Machine-learning estimates for real and hypothetical materials.

- BaSr<sub>18</sub>Pt<sub>3</sub>Au<sub>12</sub> (P2<sub>1</sub>/m): ML-r²SCAN interband ε2 (0.5 eV) 59